Surrogate-model predictions

ML-predicted r²SCAN+rVV10 run on α-Mg3Sb2(0001)/rhombohedral Ge4As2Te7(0001) finished: work per unit area to separate the interface into two free surfaces = 0.37 J/m^2